Machine-learning estimates, not calculations

At the ML-estimated HSE level, a Re dopant on a Mg site complexed with a Sc dopant on a Mg site in MgO (magnesia) shows a binding energy (positive if they attract) (Fermi level at the conduction band's bottom) of 0.84 eV.